Estimates for ideal, clean interfaces

We ran ML-r²SCAN+rVV10 on Ti(0001) (P6<sub>3</sub>/mmc) on top of LaAsTe(101) (Pnma) (remark: this method failed a lab check: work of separation) and found that its work of separation is 2.1 J m⁻².

We ran ML-r²SCAN+rVV10 on TiSi(001) (Pnma) on top of SrHg(111) (Pm-3m) and found that its work of separation is 1.6 J m⁻².

When HfS<sub>3</sub>(001) (P2<sub>1</sub>/m) on top of Cu<sub>2</sub>SiS<sub>3</sub>(010) (Cc) is calculated with ML-r²SCAN+rVV10, the work of separation is 0.3 J m⁻².

We ran ML-r²SCAN+rVV10 on 4H SiC(10-10) on Pnma Li3PO4(100) and found that its work of separation is 1.2 J m⁻².

When PtS(101) (P4<sub>2</sub>/mmc) on top of TeO<sub>3</sub>(11-20) (R-3c) is calculated with ML-r²SCAN+rVV10, the work of separation is 1.5 J m⁻².

When SrSe(100) (Fm-3m) on top of InTaO<sub>4</sub>(010) (P2/c) is calculated with ML-r²SCAN+rVV10, the work of separation is 0.7 J m⁻².

We ran ML-r²SCAN+rVV10 on BiFeO<sub>3</sub>(11-20) (R3c) on top of LaTaO<sub>4</sub>(100) (P2<sub>1</sub>/c) and found that its work of separation is 1.6 J m⁻².

We ran ML-r²SCAN+rVV10 on P4/mmm NbIr(100) on P63/mmc Mg(10-11) and found that its work of separation is 3.6 J m⁻².

When ThRh<sub>3</sub>(110) (Pm-3m) on top of WN(0001) (P-6m2) is calculated with ML-r²SCAN+rVV10, the work of separation is 5.6 J m⁻².

When SiO<sub>2</sub>(100) (P4<sub>3</sub>2<sub>1</sub>2) on top of TlAgTe(001) (Pnma) is calculated with ML-r²SCAN+rVV10, the work of separation is 1.9 J m⁻².

When SrPd<sub>5</sub>(11-21) (P6/mmm) on top of LiPd(10-10) (P-6m2) is calculated with ML-r²SCAN+rVV10, the work of separation is 2.6 J m⁻².

We ran ML-r²SCAN+rVV10 on TiTe<sub>2</sub>(0001) (P-3m1) on top of Mg<sub>2</sub>Si(111) (Fm-3m) (remark: this method failed a lab check: work of separation) and found that its work of separation is 0.7 J m⁻².

When LaBr<sub>3</sub>(11-20) (P6<sub>3</sub>/m) on top of BeO(10-10) (P6<sub>3</sub>mc) is calculated with ML-r²SCAN+rVV10, the work of separation is 0.2 J m⁻².

We ran ML-r²SCAN+rVV10 on P-3m1 Ti2O(01-11) on I-42d CuBS2(110) (remark: this method failed a lab check: work of separation) and found that its work of separation is 2.1 J m⁻².

We ran ML-r²SCAN+rVV10 on Pm-3m Pd3Sn(100) on Fm-3m Fe3Si(100) and found that its work of separation is 4.8 J m⁻².

We ran ML-r²SCAN+rVV10 on Ca<sub>3</sub>WO<sub>6</sub>(10-1) (P2<sub>1</sub>/c) on top of YScO<sub>3</sub>(100) (Pnma) and found that its work of separation is 1.9 J m⁻².

When Pm-3m NdCd(100) on Fd-3m LaNi2(111) is calculated with ML-r²SCAN+rVV10, the work of separation is 2.5 J m⁻².

When Al(100) (Fm-3m) on top of In<sub>4</sub>Se<sub>3</sub>(100) (Pnnm) is calculated with ML-r²SCAN+rVV10 (remark: this method failed a lab check: work of separation), the work of separation is 0.9 J m⁻².

When K<sub>2</sub>Se(111) (Fm-3m) on top of ThOS(001) (P4/nmm) is calculated with ML-r²SCAN+rVV10, the work of separation is 0.2 J m⁻².

When Nb<sub>5</sub>B<sub>6</sub>(010) (Cmmm) on top of Zn(0001) (P6<sub>3</sub>/mmc) is calculated with ML-r²SCAN+rVV10, the work of separation is 3.3 J m⁻².

When Pmn21 Cu2HgSiSe4(010) on Fm-3m CeO2(111) is calculated with ML-r²SCAN+rVV10, the work of separation is 0.7 J m⁻².

When NaI(110) (Fm-3m) on top of CuGaSe<sub>2</sub>(110) (I-42d) is calculated with ML-r²SCAN+rVV10, the work of separation is 0.3 J m⁻².

When P4/nmm SrHCl(001) on P4/nmm BiOF(001) is calculated with ML-r²SCAN+rVV10, the work of separation is 0.4 J m⁻².

We ran ML-r²SCAN+rVV10 on CaPtF<sub>6</sub>(01-12) (R-3) on top of PbTe(110) (Fm-3m) and found that its work of separation is 0.5 J m⁻².